Q: What does ML-r2SCAN+rVV10 give for TiSiTe3 (P4/mmm)?
A: The shear modulus is 19.7 GPa.

Q: What does ML-r2SCAN+rVV10 give for Ge11H17SrO5 (P21)?
A: The m_h* is 3.16 m₀.

Task: estimate the ML-r2SCAN with HSE06 band edges result for F substituting for O in AgPrO2 (P21/c) (optimal growth conditions for forming the defect) (remark: further charges may be stable).
Answer: formation energy ΔE_f with the Fermi level at the center of the bandgap 0.85 eV

Task: estimate the ML-DFT (r2SCAN) result for Sr2HgTi3O9 (Pm).
Answer: conduction-band effective mass 0.93 m₀

Q: What does ML-r2SCAN+U+rVV10 give for Mg3SnO5 (P21/m)?
A: The enthalpy of formation is -2.62 eV/atom.

Task: estimate the ML-hybrid DFT (HSE06) result for C16H12N2O5Pb(010) (C2/c) (from the bulk band edges).
Answer: E_vac − E_VBM 6.11 eV

Q: What does ML-DFT (r2SCAN) give for Ca2Ir4PtB4 (Fmmm)?
A: The plasma frequency is 2.36 eV.

Task: estimate the ML-r2SCAN+rVV10 with HSE06 band edges result for I4/mmm In(110) on I-42d CaGeN2(001) (remark: this method failed a lab check).
Answer: n-type barrier height 2.29 eV

Q: What does ML-r2SCAN+rVV10 give for H3BrO4 (Cc)?
A: The estimated E_gap is 4.14 eV.

Task: estimate the ML-r2SCAN+rVV10 with HSE06 band edges result for an O antisite on the Ta site in GdHf6TaO16 (P1) (remark: further charges may be stable).
Answer: acceptor ionization energy (0/1−) 1.84 eV

Task: estimate the ML-r2SCAN+rVV10 result for P4/mmm PdHg(111) on an Ia-3 Tm2O3(110) substrate (remark: this method failed a lab check).
Answer: W_sep 1.10 J m-2

Q: What does ML-DFT (r2SCAN) give for Lu2MnCoAg(001) (P4/mmm)?
A: The surface formation energy is 1.27 J m-2.

Q: What does ML-DFT (r2SCAN) give for a-Al0.68B0.29Ti0.03O1.515 (remark: a learned potential made the glass)?
A: The static relative permittivity ε_r is 7.25.

Q: What does an ML model of a dielectric-dependent hybrid + spin-orbit coupling give for the β-Al0.75In0.25GaO3/β-Al1.25In0.25Ga0.5O3 interface on β-AlIn0.25Ga0.75O3(001) (remark: this method failed a lab check)?
A: The band offset CBM(β-Al1.25In0.25Ga0.5O3) − CBM(β-Al0.75In0.25GaO3) is 0.23 eV.

Q: What does ML-hybrid DFT (HSE06) give for a-LaSiTaOxNy (La:Si:Ta = 34:34:32, O:N = 61:39) (remark: a learned potential made the glass)?
A: The estimated E_g including tail states is 3.69 eV.

Q: What does ML-r2SCAN with HSE06 band edges give for the Re2P–ZnO(0001) interface (remark: this method failed a lab check)?
A: The n-type barrier height is -0.11 eV.

Task: estimate the ML-DFT (r2SCAN) result for Al7O3N5 (R3m).
Answer: lattice contribution to the thermal conductivity at 300 K (directional average, single isotope per element, r2SCAN + BTE) 77 W m⁻¹ K⁻¹

Task: estimate the ML-hybrid DFT (HSE06) result for the (-111) surface of Ag2Zn2Mo3O12 (P1) (from the bulk band edges).
Answer: E_vac − E_VBM 7.64 eV

Task: estimate the ML-r2SCAN+rVV10 with HSE06 band edges result for V(110) on top of corundum-type Ga2O3(01−12).
Answer: n-type barrier height 0.46 eV

Q: What does ML-DFT (r2SCAN) give for SrSeF6(101) (P42/nmc)?
A: The surface formation energy is 0.23 J m-2.

Task: estimate the ML-r2SCAN+U result for Li2Cu2MoF9 (I-43m).
Answer: m_h* 16.4 m₀

Task: estimate the ML-r2SCAN+rVV10 result for a-SiZrOxNy (Si:Zr = 88:12, O:N = 82:18) (remark: a learned potential made the glass).
Answer: elastic modulus 93 GPa

Task: estimate the ML-r2SCAN+U result for SrMnIrO6 (P312).
Answer: enthalpy of formation -1.80 eV/atom

Q: What does ML-DFT (r2SCAN) give for ZrNiAl2 (Cmcm)?
A: The bulk elastic modulus is 138 GPa.